Estimates, from a fitted model

compound | ML-estimated high-frequency permittivity
Nd4SnS7, 7.9
Ga₀.₄In₀.₆P (F-43m), 9.3
NbKGeO₅, 3.62
VNi₂S₄, 10.9
Eu₂NaH₃O, 6.0
SmAlSe3, 6.8
Hf₀.₂Ti₁.₈O₄, 5.9
In₀.₁₃Al₀.₆₄As₀.₂₅Ga₀.₂₃N₀.₇₅, 5.9
MnLaPS, 9.2
Zn2As2H12O11 (P-1), 2.55
FeHfLa₃I₉Cl₆, 4.18
RbFeCr₂O₈, 4.19
NaLaSSe (P4/nmm), 5.0
FeIn₂Te₄, 9.5
Bi₁.₉₇Ni₀.₀₃Se₃, 22.2
In₀.₆₆Ga₀.₃₄P, 9.3
TaNdS₄ (C2/c), 8.9
Ag₀.₃Na₀.₇Cl, 2.76
PbZr0.88Ti0.12O3, 5.5
Fe₀.₈₅Zn₀.₁₅F₃, 2.56
AlBSe5Tl4, 7.9
LiNbZrO5, 4.43
LaLiO₂, 4.07
RbSi₂AgSe₅, 5.2